Output of a DFT surrogate for known or invented materials (not calculations)

With ML-r2SCAN meta-GGA, we obtain for orthorhombic PdTa2O6 (space group Pmna) (T/K = 300) a phonon thermal conductivity for a grain size of 100 nm of 6 W m-1 K-1.